Surrogate-model predictions

Task: estimate the ML-predicted r2SCAN+rVV10 result for Fm-3m Rh2P(110) on P42/mnm SnO2(110) (remark: this method failed a lab check: work of separation).
Answer: work of separation 1.36 J/m²

Q: What does ML-predicted r2SCAN+rVV10 give for a rock-salt lithium iodide (100)/cubic Ca₃BiN(100) stack?
A: The work of separation is 0.73 J/m².